Surrogate-model predictions

Formula & Method & Remark & Work of separation [J/m²] \\
\hline
orthorhombic GeS(100) grown on orthorhombic AlTaO$_4$(001) & ML-r2SCAN+rVV10 & - & 0.39 \\
orthorhombic BaAg$_2$(011) grown on orthorhombic Cu$_2$SnTe$_3$(121) & ML-r2SCAN+rVV10 & - & 1.46 \\
Pb(001) on TiSi2(001) (C49 structure) & ML-r2SCAN+rVV10 & this method has passed no lab check, and failed one on pairs that react & 1.22 \\
tetragonal CaHCl(001) grown on sodalite-type Ca$_4$Al$_6$O$_{13}$(100) & ML-r2SCAN+rVV10 & - & 0.52 \\
hexagonal ZnO(10-10) grown on orthorhombic Mg$_2$SiO$_4$(100) & ML-r2SCAN+rVV10 & - & 1.44 \\
Pn-3m Cu2O(111) on Pmc21 AlGaN2(110) [wurtzite (10-10)] & ML-r2SCAN+rVV10 & - & 2.41 \\
Fm-3m Cu(111) on Fd-3m Ge(111) & ML-r2SCAN+rVV10 & this method failed a lab check: work of separation & 2.46 \\
Ca(001)/Nb$_2$C(01−11) interface & ML-r2SCAN+rVV10 & this method has passed no lab check, and failed one on pairs that react & 1.92 \\
I4/mmm WSi2(001) on Pm-3m KZnF3(100) & ML-r2SCAN+rVV10 & this method failed a lab check: work of separation & 1.2 \\
Pm-3m ThTe(110) on F-43m GaAs(110) & ML-r2SCAN+rVV10 & this method failed a lab check: work of separation & 1.55 \\
Nb(110)/ZrO2-terminated BaZrO$_3$(001) interface & ML-r2SCAN+rVV10 & this method failed a lab check: a work of adhesion's change between two substrates & 1.75 \\
face-centered cubic Ac(111) grown on hexagonal NbSi$_2$(10-11) & ML-r2SCAN+rVV10 & - & 2.6 \\